Task: estimate the ML-hybrid DFT (HSE06) result for N on O's site in Mg2ZnO3 (P-3m1) (remark: further charges may be stable).
Answer: (0/−) defect level above the top of the valence band 1.81 eV

Task: estimate the ML-r²SCAN+rVV10 result for a (102)-oriented surface of CdHgSe2 (cadmium mercury selenide) (I-42d, No. 122).
Answer: ionization potential 5.74 eV